Approximate values from a learned model for materials that may not exist (not calculations):

Q: What does ML-r²SCAN give for orthorhombic Nb16Co21Re3Os24 in Pmmm?
A: The density of states at the Fermi level is 0.55 per eV per atom.

Q: What does ML-r²SCAN give for hexagonal Ce14PrZn3NiGe3 in P-6m2?
A: The density of states at the Fermi level is 1.3 per eV per atom.

Q: What does ML-GGA-PBEsol give for rhombohedral Ba3SrMo2C4 in R3m?
A: The density of states at the Fermi level is 0.57 per eV per atom.

Q: What does ML-r²SCAN+rVV10 give for rhombohedral Pb3Sb8 in R-3m?
A: The density of states at the Fermi level is 0.18 per eV per atom.